ML-r²SCAN gives OsSb₄ [P1̄] (remark: without LO-TO splitting) a highest phonon wavenumber at q = 0 (without LO–TO splitting) of 220 cm⁻¹.
ML-r²SCAN gives Ag₂Ca₂(CO₃)₃ [P2₁] (remark: without LO-TO splitting) a highest phonon wavenumber at q = 0 (without LO–TO splitting) of 1550 cm⁻¹.
ML-r2SCAN+U predicts that Zn₃O₂(CO₃) [C2] (remark: without LO-TO splitting) has a highest phonon wavenumber at q = 0 (without LO–TO splitting) of 1601 cm⁻¹.
ML-PBE0 gives ordered Ca₀.₂₅Sr₀.₇₅O [Pm3̄m] (remark: without LO-TO splitting) a highest phonon wavenumber at q = 0 (without LO–TO splitting) of 330 cm⁻¹.